These calculated values have been blurred a little, so none is exact

approximate HSE06 predicts that the S(O)–Zr(Ga) center in monoclinic Ga2O3 (remark: S_O–Zr_Ga(+5) may not be converged; the host may rearrange around S_O–Zr_Ga(+5)) has a charge-state transition level (+5/+3) referenced to the VBM of 1.33 eV. approximate HSE06 predicts that the Hf(Al)–N(O) center in α-Al2O3 (space group R-3c) has a charge-state transition level (+1/0) referenced to the VBM of 1.84 eV. approximate HSE06 predicts that Nb on Sn's site next to a vacancy of Sn in rutile SnO2 (space group P42/mnm) (remark: Nb_Sn–v_Sn(+1) can rearrange into a lower defect; the host may rearrange around Nb_Sn–v_Sn(+1); the host may rearrange around Nb_Sn–v_Sn(0); Nb_Sn–v_Sn can rearrange into a lower defect) has a charge-state transition level (+1/0) referenced to the VBM of 1.63 eV. approximate HSE06 predicts that Ge on Si's site next to a vacancy of Si in α-quartz SiO2 (space group P3221) (remark: Ge_Si–v_Si(-2) can rearrange into a lower defect; Ge_Si–v_Si(-2) may not be converged; Ge_Si–v_Si(-4) has rearranged away from the named sites; Ge_Si–v_Si(-4) may not be converged; Ge_Si–v_Si can rearrange into a lower defect) has a charge-state transition level (−2/−4) referenced to the VBM of 5.5 eV. approximate HSE06 gives Ge on La's site next to interstitial O in hexagonal La2O3 (space group P-3m1) a charge-state transition level (+2/+1) referenced to the VBM of 0.15 eV. approximate HSE06 gives the Al(In)–Mg(In) center in bixbyite In2O3 (remark: the host may rearrange around Al_In–Mg_In(+1)) a charge-state transition level (+1/0) referenced to the VBM of 0.64 eV. approximate HSE06 predicts that P on Te's site next to a vacancy of Cd in zinc-blende CdTe (space group F-43m) (remark: the host may rearrange around P_Te–v_Cd(-1); P_Te–v_Cd can rearrange into a lower defect) has a charge-state transition level (−1/−2) referenced to the VBM of 1.18 eV. approximate HSE06 gives Ag on Zn's site next to Na on Zn's site in zinc-blende ZnS (space group F-43m) a charge-state transition level (−1/−2) referenced to the VBM of 1.42 eV. approximate HSE06 gives Te on As's site next to a vacancy of Ga in CuAu-I ordered InGaAs2 (space group P-4m2) (an ordered alloy) a charge-state transition level (−1/−2) referenced to the VBM of -0.15 eV. approximate HSE06 gives the Al(C)–H(i) center in cubic diamond (C) a charge-state transition level (0/−1) referenced to the VBM of 4.09 eV. approximate HSE06 gives As on Si's site next to P on Si's site in diamond cubic Si (space group Fd-3m) a charge-state transition level (+1/0) referenced to the VBM of 0.57 eV. approximate HSE06 gives N on O's site next to Si on Hf's site in HfSiO4 (space group I41/amd) a charge-state transition level (−2/−3) referenced to the VBM of 6.17 eV. approximate HSE06 gives the F(O)–F(i) center in InGaZnO4 (space group P2/m) (an ordered alloy) a charge-state transition level (+2/+1) referenced to the VBM of -0.03 eV. approximate HSE06 gives Ba on Hf's site next to Sn on Hf's site in monoclinic HfO2 (space group P21/c) (remark: some electrons of Ba_Hf–Sn_Hf(-4) may be the host's own; the host may rearrange around Ba_Hf–Sn_Hf(-4)) a charge-state transition level (−2/−4) referenced to the VBM of 5.12 eV. approximate HSE06 predicts that the Hf(Al)–V(Al) center in 2H-AlN has a charge-state transition level (−1/−2) referenced to the VBM of 2.32 eV.